Machine-learning estimates for real and hypothetical materials (not calculations):

Compound; Symmetry; Method; Remark; Result
β-Ga2O3(100)/PtBi interface; -; ML-r²SCAN with HSE06 band edges; this method failed a lab check; Schottky barrier to the conduction band 0.5 eV
amorphous Te–Mg–Ta–O (20.4 at.% Te, 11.7 at.% Mg, 4.4 at.% Ta and 63.5 at.% O); -; an ML model of a learned potential; -; density 4.8 g/cm3
Si(110)/HfAl3 interface, with segregated Ge; -; ML-r2SCAN; -; interfacial energy 1.1 J/m²
Sn2UO2N2; I4/mmm; ML-r2SCAN; -; predicted E_gap 0.1 eV
Ba2MgUTe6; P21/c; ML-r2SCAN; -; high-frequency dielectric constant 10
amorphous NiZrTaP (atomic ratio Ni:Zr:Ta:P = 67:15:13:5); -; ML-r2SCAN; "a learned potential made the glass; the modulus is about 15% above a fully relaxed glass's"; Young modulus 127 GPa
RbSc(SeO3)I2; P-1; ML-r2SCAN; -; hole effective mass m_p* 2.6 m_0
Y4SeS5; C2/m; ML-r2SCAN; without LO-TO splitting; highest optical phonon frequency at Γ 313 cm⁻¹
amorphous Ta–Al–Ga–Y–O–N (15.2 at.% Ta, 10.8 at.% Al, 8.7 at.% Ga, 1.4 at.% Y, 53 at.% O and 10.9 at.% N); -; ML-r2SCAN; a learned potential made the glass; energy of formation -2.5 eV/atom
ML WSi2N4/W(110); -; ML-r²SCAN+rVV10; -; energy per unit area to separate the interface into unrelaxed slabs 0.4 J/m²
In5IrSi3O15; P21/m; ML-HSEsol; -; predicted E_gap 2.0 eV
Mn2CaO5 (110) surface; I4_1/amd; ML-r2SCAN; -; ionization potential 6.0 eV
Cs6NaSrYTe3S15 (011) surface; Cmcm; ML-r²SCAN+rVV10; -; surface formation energy 0.3 J/m²
HfZr2Ni4Ge4 (102) surface; I-42m; ML-r2SCAN; -; surface formation energy 1.9 J/m²
Rh3Ir2Zn; P4/mmm; ML-r2SCAN; -; Drude plasma energy ħΩ_p 6.4 eV
Na8Pd4TeS7 (11-1) surface; Cm; ML-r²SCAN+rVV10; -; surface formation energy 0.5 J/m²